A fitted model's guesses for known or invented materials (not simulated directly).

FePd2Pt (Fmmm) was studied in ML-r²SCAN, where its plasma frequency equals 5.62 eV.
tetragonal TiFeSi2Sb2 (No. 99) was studied in ML-r²SCAN, where its plasma frequency equals 2.71 eV.
Within ML-r²SCAN, Ca3Ti3Fe6Si4C5 (Cmcm) is found to have a plasma frequency of 1.68 eV.
monoclinic Sr6Ca9Mg4Sc9 (No. 10) was studied in ML-r²SCAN, where its plasma frequency equals 1.44 eV.
rhombohedral Ti5WOsB6 (No. 166) was studied in ML-r²SCAN, where its plasma frequency equals 3.02 eV.
Within ML-r²SCAN, tetragonal Mn2In3FeCo12 (No. 108) is found to have a plasma frequency of 4.91 eV.
Within ML-r²SCAN, tetragonal YHfMg8Cu7 (No. 121) is found to have a plasma frequency of 3.45 eV.
Within ML-r²SCAN, Sc4Ru2GaSn (R-3m) is found to have a plasma frequency of 3.69 eV.
Ba2Pd3As (Pmm2) was studied in ML-r²SCAN, where its plasma energy in r2SCAN equals 2.91 eV.
Within ML-r²SCAN, CaLaIn22Pd2 (I-4) is found to have a plasma frequency of 3.55 eV.
Ti3VP8Pd4 (C2/m) was studied in ML-r²SCAN, where its plasma frequency equals 2.56 eV.
Within ML-r²SCAN, orthorhombic CrAgAl2 (No. 25) is found to have a plasma frequency of 3.70 eV.
hexagonal BaZnSi (No. 194) was studied in ML-r²SCAN, where its plasma frequency equals 1.84 eV.
monoclinic Sc4PdPt5 (No. 12) was studied in ML-r²SCAN, where its plasma frequency equals 3.66 eV.
Within ML-r²SCAN, rhombohedral HfSb4Te4 (No. 166) is found to have a plasma frequency of 0.72 eV.
Ac4AgO7 (C2/m) was studied in ML-r²SCAN, where its plasma frequency equals 2.05 eV.